Output of a DFT surrogate for known or invented materials (not first-principles results).

Calculations on the (211) BaLiZnAlTe$_{4}$ surface [I$\bar{4}$] with ML-r2SCAN+rVV10 yield a surface energy of 0.49 J/m².
With ML-r2SCAN meta-GGA, we obtain for the (01$\bar{1}$5) Ti$_{5}$Sn$_{2}$C$_{3}$ surface [R$\bar{3}$m] a surface energy of 1.96 J/m².
With ML-r2SCAN+rVV10, we obtain for the (0001) Rb$_{3}$In$_{2}$Br$_{9}$ surface [P6$_{3}$/mmc] a surface energy of 0.16 J/m².
Calculations on the (100) Ga$_{6}$AlAs$_{4}$Te$_{4}$ surface [F$\bar{4}$3m] with ML-r2SCAN+rVV10 yield a surface energy of 0.58 J/m².
With ML-r2SCAN meta-GGA, we obtain for the (001) surface of BaSrMgNbO6 [I-42m] a surface energy of 0.92 J/m².
Calculations on the (0001) Ti$_{2}$Zn surface [P6$_{3}$/mmc] with ML-r2SCAN meta-GGA yield a surface energy of 1.98 J/m².
Calculations on the (10-1) surface of Mn3P2S2 [C2/m] with ML-r2SCAN+rVV10 yield a surface energy of 0.69 J/m².
Calculations on the (100) Mg$_{6}$PtO$_{8}$ surface [P2$_{1}$] with ML-r2SCAN meta-GGA yield a surface energy of 1.25 J/m².